Estimated by a model fitted to DFT

compound & symmetry & case & theory & migration barrier [eV] \\
\hline
boron arsenide & F4̄3m, no. 216 & platinum diffusing interstitially, zinc-blende, q = +2 & ML-r2SCAN & 1.75 \\
silicon carbide & F4̄3m, no. 216 & Va_C-mediated Sn_C diffusion, 3C, q = +2 & estimated r2SCAN & 6.51 \\
gallium antimonide & F4̄3m, no. 216 & Va_Ga-mediated Ti_Ga diffusion, zinc-blende, q = -2 & ML-estimated HSE06 & 1.89 \\
gallium phosphide & F4̄3m, no. 216 & Va_P-mediated N_P diffusion, zinc-blende, q = +3 & surrogate HSE06 & 2.33 \\
SiGe & F4̄3m, no. 216 & carbon diffusing interstitially, ordered zinc-blende, q = -2 & ML-estimated r2SCAN & 0.83 \\
LiTaO3 & R3c & Sn migration by the interstitial mechanism, rhombohedral, charge +4 & estimated HSE06 & 3.11 \\
silicon & Fd3̄m, no. 227 & Va_Si-mediated Ru_Si diffusion, diamond-cubic, q = -2 & estimated HSE06 & 1.76 \\
cadmium telluride & F4̄3m, no. 216 & zirconium diffusing interstitially, zinc-blende, q = +2 & ML-r2SCAN & 1.2 \\
hafnium oxide & Pca2₁, no. 29 & Va_Hf-mediated P_Hf diffusion, polar orthorhombic, q = -3 & estimated r2SCAN & 3.39 \\
germanium & Fd3̄m, no. 227 & antimony diffusing interstitially, diamond-cubic, q = +2 & surrogate r2SCAN & 1.18 \\
zinc selenide & F4̄3m, no. 216 & sulfur diffusing interstitially, zinc-blende, q = 0 & ML-estimated r2SCAN & 0.78 \\
TiO2 & P42/mnm & Co migration by the interstitial mechanism, rutile, charge +2 & ML-predicted HSE06 & 0.74 \\
zinc oxide & P6₃mc, no. 186 & nitrogen diffusing interstitially, wurtzite, q = +3 & ML-predicted r2SCAN & 1.46 \\
silicon nitride & P6₃/m, no. 176 & magnesium diffusing interstitially, β-phase, q = 0 & ML-estimated r2SCAN & 0.34 \\
TaN & P-6m2 & B migration by the vacancy mechanism, WC-type, on Ta's site, paired with a vacancy of Ta & ML-predicted r2SCAN & 3.01 \\
lanthanum aluminate & R3̄c, no. 167 & gold diffusing interstitially, rhombohedral, q = -1 & surrogate r2SCAN & 1.13 \\